Surrogate-model predictions

h-BN in P6_3/mmc, hexagonal, complex of a substitutional Zr impurity at the B site and a Ni interstitial defect
functional: ML-estimated HSE06
binding energy (positive if they attract) (Fermi level at the conduction band's bottom): 1.64 eV